Machine-learning estimates, not calculations

rutile GeO2, Ti-on-Ge substitution as a nearest neighbour of interstitial H | ML-HSE06 | reaction energy gain for Ti_Ge(0) + H_i(+1) → Ti_Ge–H_i(+1) 0.09 eV
m-ZrO2, Mg_Zr-Li_i pair | estimated HSE06 | neutral complex dissociation energy 4.15 eV
rhombohedral LaAlO3, Se-on-O substitution immediately neighbouring N substituting for O | ML-estimated HSE06 | binding energy (positive if they attract) (N_O(-1) + Se_O(0) → N_O–Se_O(-1)) 0.1 eV
orthorhombic Si2N2O, nearest-neighbor pair of Sb in place of one Si atom and In in place of one Si atom | ML-predicted HSE06 | binding energy (positive if they attract) (In_Si(0) + Sb_Si(+1) → In_Si–Sb_Si(+1)) 0.24 eV
wurtzite AlN (space group P63mc), nearest-neighbour pair of Sr substituting for Al and an interstitial Cr atom | surrogate HSE06 | energy released by the reaction Sr_Al(-1) + Cr_i(0) → Sr_Al–Cr_i(-1) 0.47 eV
wurtzite GaN, interstitial Li atom and the C_i defect on neighbouring sites | ML-estimated HSE06 | binding energy (positive if they attract) (C_i(+2) + Li_i(+1) → C_i–Li_i(+3)) -0.61 eV
tungstenite (WS2) (space group P63/mmc), one Li atom in an interstitial position adjacent to the W vacancy | estimated HSE06 | association energy for v_W(-1) + Li_i(+1) → v_W–Li_i(0) 0.86 eV
zinc-blende SiGe, B on Ge's site next to interstitial Na, an ordered alloy | ML-predicted HSE06 | complex binding energy with E_F at mid-gap 0.29 eV
HfZrO4 (space group Pc), Cd_Zr-Li_Hf complex, an ordered alloy | surrogate HSE06 | binding energy (positive if they attract) (between neutral defects) 1.15 eV
quartz (SiO2) (space group P3221), C_O substitutional defect adjacent to the Ag_Si substitutional defect | ML-estimated HSE06 | Fermi-level-dependent binding energy at the conduction band's bottom -2.98 eV
zinc-blende InP, Ag substituting for In as a nearest neighbour of the P_In substitutional defect | ML-predicted HSE06 | binding energy (positive if they attract) (Fermi level at the valence band's top) 0.64 eV
zinc-blende GaSb, titanium replacing a gallium atom beside an O_Sb substitution | ML-HSE06 | energy lowering upon pairing, O_Sb(-1) + Ti_Ga(+1) → O_Sb–Ti_Ga(0) 0.87 eV
rutile SnO2, one Ti atom in place of a host Sn atom and a single W atom replacing Sn on neighbouring sites | ML-predicted HSE06 | binding energy (positive if they attract) (Ti_Sn(0) + W_Sn(+1) → Ti_Sn–W_Sn(+1)) 0.19 eV
bulk 2H-MoS2, first-neighbour pair formed by an empty S lattice site and Ca on the Mo sublattice | surrogate HSE06 | binding energy when E_F lies at the valence band's top 1.46 eV
diamond cubic Si, C atom at an interstitial site next to a Fe_i interstitial | ML-estimated HSE06 | binding energy (positive if they attract) (C_i(-1) + Fe_i(0) → C_i–Fe_i(-1)) 1.47 eV
HfO2 (space group Pca21), Na atom at an interstitial site beside a P_O substitution | ML-estimated HSE06 | binding energy (Fermi level at the host's own trapped hole's level) -0.96 eV
litharge-type SnO, As on Sn's site next to Ga on Sn's site | ML-predicted HSE06 | neutral-state association energy 0.61 eV
h-BN, 1NN complex of Cd at a site normally held by B with Si on the B sublattice | estimated HSE06 | neutral-state association energy 3.14 eV
hafnon, HfSiO4, La on the Si sublattice as a nearest neighbour of one Cl atom in an interstitial position | surrogate HSE06 | binding energy (positive if they attract) (La_Si(0) + Cl_i(+1) → La_Si–Cl_i(+1)) 1.17 eV
C (space group Fd-3m), Ru on C's site next to a vacancy of C | ML-estimated HSE06 | binding energy associated with Ru_C(+1) + v_C(0) → Ru_C–v_C(+1) 9.15 eV
In0.5Ga0.5As, with In and Ga in alternate (001) planes (the real alloy is mostly random), one W atom in place of a host In atom adjacent to Mn on the In sublattice | ML-HSE06 | stabilization energy of the pair in Mn_In(0) + W_In(+2) → Mn_In–W_In(+2) 0.52 eV
4H-SiC, vanadium-for-Si substitution neighboring a Mn interstitial | estimated DFT-HSE06 | E_bind (positive means attraction) for neutral defects 1.76 eV
zinc-blende GaAs (space group F-43m), Ba_Ga substitution paired with N substituting for As | ML-HSE06 | neutral complex dissociation energy 1.02 eV
germanium, single F interstitial and B occupying one Ge site side by side | ML-predicted HSE06 | neutral-state association energy 0.96 eV